Surrogate-model predictions

film of cubic RuAl(111) on hexagonal MoSe2(0001) by ML-predicted r2SCAN+rVV10 (remark: this method failed a lab check: work of separation) => ideal work of separation 1.37 J m-2
Fm-3m Cu(100) on Fm-3m NaF(100) by ML-predicted r2SCAN+rVV10 (remark: this method failed a lab check: work of separation) => ideal work of separation 0.37 J m-2
film of tetragonal TaMoN(001) on chalcopyrite AgInTe2(110) by ML-predicted r2SCAN+rVV10 (remark: this method failed a lab check: work of separation) => ideal work of separation 0.95 J m-2
Fm-3m Pt(100) on Pnma BaBr2(100) by ML-predicted r2SCAN+rVV10 (remark: this method failed a lab check: work of separation) => ideal work of separation 0.9 J m-2
film of hexagonal AuSn(10-11) on tetragonal TiAlN2(001) [rock salt (100)] by ML-predicted r2SCAN+rVV10 => ideal work of separation 1.64 J m-2
film of cubic CsPbBr3(100) on orthorhombic LaYO3(100) by ML-predicted r2SCAN+rVV10 => ideal work of separation 0.93 J m-2
film of tetragonal Zr2Si(101) on hexagonal YCu5(10-10) by ML-predicted r2SCAN+rVV10 => ideal work of separation 2.97 J m-2
film of 3C-Ag(111) on L-Mg2NF(101) by ML-predicted r2SCAN+rVV10 (remark: this method failed a lab check: work of separation) => ideal work of separation 0.76 J m-2
film of cubic CdS(111)B on cubic AlAs(111)A by ML-predicted r2SCAN+rVV10 => ideal work of separation 2.05 J m-2
film of tetragonal Co2B(101) on cubic LaSn3(100) by ML-predicted r2SCAN+rVV10 => ideal work of separation 2.84 J m-2
R-3m RbTmS2(10-14) on Cmc21 Ge2ON2(110) by ML-predicted r2SCAN+rVV10 => ideal work of separation 1.09 J m-2
film of TiSi2(001) [Fddd] on full-Heusler Co2MnSn(110) by ML-predicted r2SCAN+rVV10 => ideal work of separation 3.72 J m-2